Calculated results with some random noise added

diamond cubic Si [Fd-3m], Ga_Si substitution paired with a Li_i interstitial by approximate HSE06 => binding energy (positive if they attract) (between neutral defects) 1.66 eV
α-Al2O3, substitutional Zr on the Al sublattice beside substitutional Ge on the Al sublattice by approximate HSE06 (remark: some electrons of Ge_Al–Zr_Al(-3) may be the host's own) => pair binding energy (Ge_Al(-2) + Zr_Al(-1) → Ge_Al–Zr_Al(-3)) 1.43 eV
crystalline InGaZnO4, with Ga and Zn ordered in rows, Al occupying one Ga site in the first coordination shell of N occupying one O site by approximate HSE06 => binding energy (positive if they attract) (Al_Ga(0) + N_O(0) → Al_Ga–N_O(0)) -0.48 eV
hexagonal GaN, Al replacing a Ga atom paired with S at a N site by approximate HSE06 => complex binding energy with E_F at the valence band's top -0.16 eV
β-SiC, B on Si's site next to a vacancy of Si by approximate HSE06 (remark: B_Si–v_Si(0) can rearrange into a lower defect; B_Si–v_Si can rearrange into a lower defect; v_Si can rearrange into a lower defect) => binding energy, neutral complex from neutral partners 1.16 eV
β-Ga2O3, single S atom replacing O in the first coordination shell of an extra Ga atom between lattice sites by approximate HSE06 => binding energy for all-neutral constituents -0.09 eV
Si2N2O [Cmc21], vacant O site directly beside the Si monovacancy by approximate HSE06 (remark: v_Si can rearrange into a lower defect) => binding energy (positive if they attract) (v_O(0) + v_Si(0) → v_O–v_Si(0)) 2.89 eV
HfZrO4 [Pc], O_i-O_i pair, an ordered alloy by approximate HSE06 (remark: O_i–O_i(-4) may not be converged) => fixed-charge binding energy (q = -4) 0.71 eV
bixbyite In2O3, nearest-neighbour pair of Ge on the In sublattice and a single Mo atom replacing In by approximate HSE06 => binding energy (Fermi level at the conduction band's bottom) -0.74 eV
periclase (MgO), Sc_Mg-V_Mg complex by approximate HSE06 => binding energy, neutral complex from neutral partners 6.35 eV
BN [F-43m], C on the N site paired with Mg replacing a B atom by approximate HSE06 => pair binding energy (C_N(+1) + Mg_B(0) → C_N–Mg_B(+1)) 1.52 eV
fluorite CaF2, nearest-neighbor pair of sodium on the calcium site and a sodium atom occupying a calcium site by approximate HSE06 => defect-pair binding energy for Na_Ca(0) + Na_Ca(0) → Na_Ca–Na_Ca(0) 0.47 eV